- ScB$_{12}$ on Si(001), with Pt segregated at the interface: ML-DFT (r2SCAN) interface energy 0.94 J/m²